Surrogate-model predictions

ML-estimated r2SCAN+rVV10 gives Sr(001) on LaPO4(001) (monazite structure) (remark: this method failed a lab check: a work of adhesion's change between two substrates) a work of separation of 0.86 J/m2. ML-estimated r2SCAN+rVV10 predicts that rock-salt NbN(100) on a Ti5Si4(001) substrate has a work of separation of 2.55 J/m2. ML-estimated r2SCAN+rVV10 predicts that Pd3Te2(010) on a MnPd(101) substrate has a work of separation of 2.61 J/m2. ML-estimated r2SCAN+rVV10 gives Cd(10-10) on a Co2FeSi(110) substrate a work of separation of 2.17 J/m2. ML-estimated r2SCAN+rVV10 gives Zn(0001) on α-MoB-type WB(110) (remark: this method has passed no lab check, and failed one on pairs that react) a work of separation of 2.14 J/m2. ML-estimated r2SCAN+rVV10 gives Ag(111) on CaWO4(001) (scheelite structure) (remark: this method failed a lab check: a work of adhesion's change between two substrates) a work of separation of 0.47 J/m2. ML-estimated r2SCAN+rVV10 predicts that TiW(100) [bcc (100)] on a hexagonal GaN(10-10) substrate (remark: this method failed a lab check: work of separation) has a work of separation of 2.89 J/m2. ML-estimated r2SCAN+rVV10 gives MgBr2(0001) on a LiC(101) substrate a work of separation of 0.21 J/m2. ML-estimated r2SCAN+rVV10 gives P63mc GaN(0001)B on Fd-3m Ge(111) a work of separation of 1.69 J/m2. ML-estimated r2SCAN+rVV10 gives hexagonal C(0001) on a ScNiSb(110) substrate (remark: this method failed a lab check: work of separation) a work of separation of 0.39 J/m2. ML-estimated r2SCAN+rVV10 predicts that Ti9Se2(010) on a Ca3PN(100) substrate (remark: this method failed a lab check: work of separation) has a work of separation of 1.84 J/m2. ML-estimated r2SCAN+rVV10 gives Pm-3m NbRh3(100) on R-3m RbLuS2(10-11) (remark: this method failed a lab check: work of separation) a work of separation of 1.25 J/m2.